Estimates, from a fitted model

Table. ML-estimated refractive index.
BaSr(SiO3)2 1.68
SrTi(SiO₃)₃ [P6̄c2] 1.74
CoAg₂Te₂H₄Cl₄ 2.03
Cs₂AgBr₃ 1.72
K5Al3F14 1.35
Zn₀.₄₁₃₆Co₀.₀₀₈₄Ga₀.₄₁₃S 2.47
Ba₅CaCuNi₆F₂₆ 1.50
HgI₂H₆N₂ 1.95
Ba₂ScInTe₅ 2.91
Gd8CrO13Cl 2.03
C(Y3O5)4 1.92
CuSeO₄ 1.87
K4Cl2O 1.52
CdFe(SiO₃)₂ 1.80
Eu₁₂MnO₂₀ 2.17
Mn₀.₀₁Co₀.₅Fe₀.₅₅Si₀.₉₆H₆O₆ 1.64
Sr₂LuTaO₆ 2.02
HCo(GeO₃)₂ 1.87
Rb₂Cd₂Se₃O₁₂ 1.65
Te₂WO₇ [Pmn2₁] 2.21
GeSnF6 1.60
Mn₀.₉₈Pt₀.₀₀₈Fe₀.₀₀₂Sn₀.₉₇Sc₀.₀₄B₂O₆ 1.84
Mn2H8Se3N2O12 [P213] 1.70
elpasolite Rb₂NaTiF₆ 1.43